Approximate values from a learned model for known or invented materials.

ML-r2SCAN with HSE06 band edges run on ReB2/Ga2AsP(001) interface (remark: this method failed a lab check) finished: electron barrier = 0.99 eV
ML-r2SCANh run on nitrogen trifluoride (P-3, trigonal) (remark: without LO-TO splitting) finished: top optical phonon = 1472 cm-1
ML-DFT-r2SCAN run on LiTaOsSi (F-43m), (100) surface, from the bulk band edges finished: ionization energy = 3.73 eV
ML-r2SCAN+rVV10 run on TaS2(0001) (P63/mmc) on a PrSF(001) (P4/nmm) substrate (remark: this method failed a lab check) finished: work of separation = 0.40 J/m²
ML-r2SCAN+rVV10 run on In(101) (I4/mmm) on a Mg2Ge(111) (Fm-3m) substrate (remark: this method failed a lab check) finished: work of separation = 0.87 J/m²
ML-DFT-r2SCAN run on Nb2MoIr (Fm-3m, cubic), (111) facet finished: work function = 3.78 eV
ML-r2SCAN+rVV10 run on PtSnGe2 (P-1, triclinic) finished: shear modulus = 44.0 GPa
ML-DFT-r2SCAN run on amorphous Zr49Si51 (remark: a learned potential made the glass; the modulus is about 15% above a fully relaxed glass's) finished: Young's modulus = 135 GPa
ML-r2SCAN+rVV10 run on SiO2(001) (I-42d) on a MnO2(110) (P42/mnm) substrate (remark: this method failed a lab check) finished: work of separation = 1.94 J/m²
ML-r2SCAN+rVV10 run on Mg4In2Se (I41/amd, tetragonal) finished: bulk modulus = 47.1 GPa
ML-r2SCAN with HSE06's shift run on amorphous Ti51La28S21 oxide (remark: a learned potential made the glass; this method failed a lab check) finished: estimated Tauc gap = 4.25 eV
ML-r2SCAN with HSE06's shift run on non-crystalline Ba30Ge51Si19 (remark: a learned potential made the glass; this method failed a lab check) finished: estimated Tauc gap = 1.40 eV
an ML model of a learned potential run on non-crystalline YSrSiOxNy (Y:Sr:Si = 42:33:25, O:N = 68:32) finished: density = 4.37 g/cm³
ML-r2SCAN+rVV10 run on Ti2Te (P4/m, tetragonal), (110) facet finished: surface energy = 0.87 J/m2
ML-r2SCAN with HSE06 band edges run on RaSrNBr (R-3m, rhombohedral), H_i, at the defect's most favorable μ limit (remark: further charges may be stable) finished: formation energy with Fermi level in mid gap = 0.08 eV
ML-DFT-r2SCAN run on IrTi deposited on a-HfO2, interfacial oxygen 7 nm⁻² (remark: a learned potential made the glass; this method failed a lab check) finished: effective work function = 4.33 eV